At the ML-r2SCAN+U level, Li2RuB5O10 (P21/c) shows a formation energy per atom of -2.4 eV per atom. According to ML-vdW-DF3-opt2, FrRbLi2Cl2 (R3m) has a formation energy per atom of -1.4 eV per atom. According to ML-r2SCAN meta-GGA, GaSbO4 (P-421m) has a formation energy per atom of -1.8 eV per atom. At the ML-r2SCAN+rVV10 level, CdTe5 (P3221) shows a formation energy per atom of -0.1 eV per atom. At the ML-r2SCAN meta-GGA level, Ti2Cu3Ge (P-3m1) shows a formation energy per atom of -0.2 eV per atom. According to ML-GGA-PBEsol, Mn2GaV2Se8 (Imm2) has a formation energy per atom of -0.5 eV per atom. According to ML-r2SCAN meta-GGA, NaSr3UO6 (R-3c) has a formation energy per atom of -3.1 eV per atom. According to ML-HSE06 hybrid DFT, K2HgPbSe2O2 (C2) has a formation energy per atom of -0.9 eV per atom.